Estimates, from a fitted model

Columns: ML-estimated band gap [eV]; ML-estimated total thermal conductivity [W m⁻¹ K⁻¹]; ML-estimated compression modulus [GPa]
Li2CdSnS3.2O0.8 | 2.85, 2.5, 46.9
BaAl2S4 | 5.01, 2.0, 37.6
Mn2CuPS7 [Cm, no. 8] | 2.01, 1.7, 45.5
Sn0.31Pb0.69Se | 0.08, 1.4, 51
S5SnRu2 | 0.57, 5.0, 94
K3Ru2O11 | 1.87, 1.7, 21.5
HNO4 | 4.25, 2.1, 11.0
Dy2ZnSe4 | 1.83, 1.9, 61
EuFeGeSe4 | 1.59, 1.1, 36.8
NaNdSi2H6O3 | 4.95, 1.3, 31.1
ReMoO5 | 1.06, 4.8, 60
Li2SnI5.72Br0.28 | 1.49, 0.59, 13.1
Sr3Er3Tl3WO12 | 3.11, 1.1, 91
Ga2SiMnS6 [Fdd2, no. 43] | 3.24, 1.8, 43.8
Nd3Mg0.5SiO2.1S4.9 | 3.03, 1.3, 83
Al2IrO10SmSr4 | 3.03, 1.6, 126
LiNb0.06V0.94O3 | 2.94, 2.6, 42.1
Ba2As1.55Bi0.45S5 [P2_1, no. 4] | 1.78, 0.55, 31.3
Ce0.34Dy1.66S3 | 1.63, 1.3, 83
Ba2ZrRuS6 | 0.78, 0.9, 67
HgEuSiS4 | 2.47, 1.1, 43.3
Sr0.05Pb0.95TiP2O8 | 3.20, 2.1, 61
Na0.4Mg0.9Zn0.1O2 [R-3m, no. 166] | 4.26, 3.7, 94
MnHfTeO6 | 2.60, 4.3, 140
Ag2CdPtS0.8O3.2 | 1.45, 1.1, 82
RbV5S8 | 0.33, 2.0, 65
CsCd4Al5S12 | 3.43, 1.2, 34.6
Ge0.15Ti0.85O2 | 3.14, 3.7, 199
Ba0.1Eu0.9Ga2Te4 | 1.20, 1.0, 26.5
PrCl3O11.28S0.72 | 7.27, 1.5, 31.0
Cs2Zn3Se4 | 3.19, 0.8, 26.3
SbSI0.8F0.2 | 1.88, 0.8, 20.4